{"compound": "GaP0.375Sb0.625/In0.625Al0.375As on GaSb(110)", "method": "ML-HSE06 with spin–orbit coupling", "remark": "this method failed a lab check", "hole barrier from the first layer into the second [eV]": 0.55}
{"compound": "Ge2TeS6", "space_group": "P1", "method": "ML-r2SCAN and r2SCAN+rVV10", "electronic permittivity": 6.52}
{"compound": "monolayer GaS on NbC(100)", "method": "ML-r2SCAN+rVV10", "unrelaxed work of separation [J/m²]": 0.63}
{"compound": "Al₂O₃-GeO₂-HfO₂ glass (molar ratio 25:42.5:32.5)", "method": "ML-r2SCAN+rVV10", "remark": "a learned potential made the glass", "formation energy [eV/atom]": -2.80}
{"compound": "CrF₂Cl₆", "space_group": "C2/c, #15", "method": "ML-r2SCAN+U+rVV10", "mean electron mass [electron masses]": 8.2}
{"compound": "Sr2Ni2Cu", "space_group": "R-3m", "system": "neutral Cu vacancy, Cu-rich", "method": "ML-r2SCAN+rVV10", "defect formation energy [eV]": 0.84}
{"compound": "Hf4AuZn", "space_group": "Imma", "method": "ML-r2SCAN", "predicted band gap [eV]": 0.00}
{"compound": "Al₀.₁₈₇₅Ga₀.₈₁₂₅As₀.₅₆₂₅P₀.₄₃₇₅/InP, strained to In₀.₃₇₅Al₀.₆₂₅As (001)", "method": "ML-HSE06 with spin–orbit coupling", "remark": "this method failed a lab check", "hole barrier from the first layer into the second [eV]": 0.34}
{"compound": "I4/mmm MoSi2(101) on P4mm BaTiO3(100)", "method": "ML-r2SCAN+rVV10", "remark": "this method failed a lab check", "work of separation [J/m²]": 1.52}
{"compound": "CsNa2LiH4", "space_group": "Cmcm", "method": "ML-r2SCAN", "energy of formation [eV per atom]": -0.31}
{"compound": "Y₂ScAu₃", "space_group": "P4/mmm, #123", "method": "ML-r2SCAN", "energy of formation [eV per atom]": -0.88}
{"compound": "Ni5InSe", "space_group": "P4/mmm", "method": "ML-r2SCAN", "predicted band gap [eV]": 0.00}